orthorhombic Be2GaGe2N5 in C2221, no. 20, B dopant on a Ge site | ML-r²SCAN, against HSE06's band edges | energy separation between the deepest defect level and the nearest band edge 0.76 eV
SrNd7 in Fm-3m | ML-r²SCAN | interband imaginary permittivity ε″ at 0.5 eV 82
Sr2AgO4Cl in Pbcm, at 300 K | ML-r²SCAN+U | frequency below which phonons contribute 50% of κL 48.6 1/cm
monoclinic MnAu6Zn5 in P2/m, no. 10 | ML-r²SCAN | interband imaginary permittivity ε″ at 1.25 eV 20.2
Fm-3m CoSi2(110) on P4/nmm LiOH(001) | ML-r²SCAN+rVV10 | interface dipole Δ 1.06 eV
tetragonal K4Rb2Sr4Bi5N2 in I41/a, no. 88 | ML-r²SCAN+rVV10 shifted to the HSE06 gap | direct-transition absorption onset at α = 10 × 10⁴ cm⁻¹ 1.23 eV
Be2Zr3S8 in C2/m | ML-r²SCAN | Eg (r2SCAN, no SOC) 1.04 eV
hexagonal Sc2In in P63/mmc, no. 194 | ML-r²SCAN | minimum principal-axis bare plasma energy ħω_p,min 2.38 eV